Calculated results with some random noise added

[approximate HSE06] α-quartz SiO2, nearest-neighbor pair of Mg on the Si site and a Hf atom occupying a Si site: -1/-2 level, VBM-referenced = 3.21 eV
[approximate HSE06] 4H-SiC (space group P63mc), Cl on C's site next to N on C's site: transition level above valence band (0/-1) = 3.25 eV
[approximate HSE06] monoclinic HfO2 (space group P21/c), Sc substituting for Hf and the Sc_Hf substitutional defect on neighbouring sites (remark: the host may rearrange around Sc_Hf–Sc_Hf(+2); the host may rearrange around Sc_Hf–Sc_Hf(+1)): transition level for +2/+1 relative to the VBM = 0.3 eV
[approximate HSE06] rutile TiO2, extra H atom between lattice sites in the first coordination shell of Ga occupying one Ti site (remark: sensitive to the host's soft mode): transition level below conduction band (0/-1) = 0 eV
[approximate HSE06] 2H-MoS2, O on S's site next to Re on Mo's site: ε(+1/0) measured down from the conduction band edge = 0.33 eV
[approximate HSE06] Hf0.5Zr0.5O2 in hafnia's polar orthorhombic form, with Hf and Zr in alternate (001) planes, Y_Zr substitution beside W in place of one Hf atom: binding energy for W_Hf(0) + Y_Zr(-1) → W_Hf–Y_Zr(-1) = 0.05 eV
[approximate HSE06] A-La2O3, complex of a Ge_La substitution and substitutional hafnium on the lanthanum sublattice (remark: the host may rearrange around Ge_La–Hf_La(0); the host may rearrange around Ge_La–Hf_La(-2)): 0/-2 level, VBM-referenced = 4.02 eV
[approximate HSE06] wurtzite ZnO, nearest-neighbour pair of a vacancy on the O sublattice and a single O vacancy (remark: v_O–v_O(+4) may not be converged): energy of the +4/+2 transition above the valence band top = 0.2 eV
[approximate HSE06] monoclinic ZrO2, 1NN complex of a single Ti atom replacing Zr with Si at a site normally held by Zr: 0/-1 level below the conduction band minimum = 1.54 eV
[approximate HSE06] theta-Al2O3, F on O's site next to a vacancy of Al: energy of the +1/0 transition above the valence band top = 0.64 eV
[approximate HSE06] GaAs (space group F-43m), Sb_i with charge +1, zinc-blende: migration energy (in all three dimensions) = 1.4 eV
[approximate HSE06] wurtzite GaN, Al on Ga's site next to interstitial N: ε(+3/+2) referenced to the valence band edge = -0.78 eV
[approximate HSE06] zinc-blende ZnTe, vacancy of Zn next to a vacancy of Zn (remark: v_Zn–v_Zn can rearrange into a lower defect): binding energy (positive if they attract) (v_Zn(-2) + v_Zn(-1) → v_Zn–v_Zn(-3)) = -0.21 eV
[approximate HSE06] β-Ga2O3, nearest-neighbour pair of Hf occupying one Ga site and the S_O substitutional defect: reaction energy gain for Hf_Ga(+1) + S_O(0) → Hf_Ga–S_O(+1) = -1.06 eV
[approximate HSE06] diamond, N on C's site next to interstitial C: binding energy for N_C(0) + C_i(-1) → N_C–C_i(-1) = 5.85 eV
[approximate HSE06] crystalline InGaZnO4, with Ga and Zn ordered in rows, Ga at a site normally held by Zn immediately neighbouring substitutional Al on the Zn site: binding energy (positive if they attract) (Al_Zn(+1) + Ga_Zn(+1) → Al_Zn–Ga_Zn(+2)) = -0.5 eV